Machine-learning estimates for possibly hypothetical materials (not simulated directly)

compound  symmetry  system  theory  remark  result
Mn2Al5  P4/mbm  Al and Mn on each other's sites, charge: 0  ML-DFT-r2SCAN  -  ΔE for site exchange of a nearby atom pair 1.04 eV
NaTlTe2  I-42d  -  ML-G0W0 with spin-orbit coupling  -  estimated band gap 1.31 eV
Co50Ni23B20Zr7 glass  -  -  ML-DFT-r2SCAN  a learned potential made the glass  volumetric mass density 8.19 g/cm3
Sc2TiInCP3  P6_3mc  -  ML-DFT-PBEsol  -  estimated band gap 0.00 eV
Cs3RbAg2As2  Pm  Cs_i defect  an ML model of the study of a defect (r2SCAN, against HSE06's band edges)  further charges may be stable  ΔH_f of the defect at E_F = E_VBM + E_g/2 in its most favorable growth limit 1.44 eV
NaPaO3  R-3  -  ML-DFT-HSE06  -  estimated band gap 5.38 eV
amorphous Nb63Sn33Ga4 oxide  -  -  ML-r2SCAN+rVV10  a learned potential made the glass  elastic modulus (E) 84 GPa
Ba2Sr3Lu5Br5O10  Cm  -  ML-DFT-r2SCAN  without LO-TO splitting  top zone-centre optical mode 629 1/cm
amorphous Al66P16Co13Mg5 oxide  -  -  ML-r2SCAN+rVV10  a learned potential made the glass  elastic modulus (E) 122 GPa
CaZrNb2O8  C2/c  (010) surface  ML-DFT-r2SCAN  -  E_vac − E_VBM 7.64 eV
NdZr3F15  R3m  -  ML-DFT-r2SCAN  -  B_0 84 GPa
TcPtW4Au  C2/m  -  ML-DFT-r2SCAN  -  estimated band gap 0.00 eV
NiTiO3  C2/m  V_O defect  ML-DFT-HSE06  further charges may be stable  (0/+1) charge transition level above the VBM 3.05 eV
LaOF  R-3m  (11-23) surface  ML-DFT-r2SCAN  -  E_vac − E_VBM 5.77 eV
BaPbLaBiO6  P-1  -  ML-DFT-HSE06  -  optical permittivity ε_opt 5.34
C7H15NO3  P21  -  ML-DFT-r2SCAN  -  m_h 10.1 m0